Estimates, from a fitted model

For each compound: ML-estimated band gap [eV]; ML-estimated mean atomic volume [Å³ per atom]; ML-estimated elastic modulus E [GPa]
KCaBe1.88Cd0.12B2O6F | 6.4, 11.04, 107
NaIn(ClO3)4 | 6.1, 15.08, 27.1
RbNiI3 | 1.5, 35.3, 18.6
EuZnSiS4 (No. 40) | 2.7, 22.5, 62
AlBi2O4Cl | 2.9, 15.24, 101
CuHgGa0.9Sb0.1S3 | 1.5, 20.9, 68
SnZn6Cl14 | 4.7, 25.9, 22.1
Cs2AgBi0.42Sb0.58Br6 | 2.1, 36.0, 23.1
K3La4YS9 | 3.2, 28.0, 59
Na2ZnSiS4 | 3.8, 21.3, 42.0
CsGa0.5Fe0.5S3 (No. 14) | 1.7, 28.6, 26.0
AlTl2InP4 | 1.3, 24.4, 83
CaBrCl | 6.9, 30.0, 27.6
Ba2P7O (No. 11) | 1.8, 23.8, 47.7
KIn0.99Bi0.01Sn2S6 | 2.2, 25.7, 36.8
LuPO3.6F0.4 | 7.9, 12.02, 150
Cu2NiGeSe4 | 1.1, 20.9, 66
KGe0.75Si0.25AsO5 | 4.7, 13.69, 104
RbHfCuS3 | 1.6, 22.2, 65
Sr3C2SO5 | 4.0, 15.88, 63
Re0.5Br0.5 | 1.3, 22.7, 48.0
BeGeSbP | 1.2, 20.7, 118
Dy3Sb5Se12 | 0.77, 26.7, 46.8
EuHgGeS4 | 2.3, 24.2, 49.6
NdB2.64Al0.36O6 | 6.5, 10.31, 157
PtSe1.94S0.06 | 0.9, 20.3, 73
Ag0.96Rb0.04GaS2 | 2.7, 21.5, 55
RbFeI4 | 2.3, 41.1, 13.6
Ba3Bi2S7 | 1.5, 28.4, 51
Na2SrTa2O7 | 3.8, 13.15, 171
PrIn2.94Al0.06S6 | 1.2, 22.3, 71
TeH12Ge4S2I4 | 2.9, 20.9, 13.0